A fitted model's guesses for materials that may not exist (not calculations).

ML-r2SCAN run on ZnAuInY (F-43m, no. 216) finished: opaque-surface solar absorptance α_sol = 33.5 %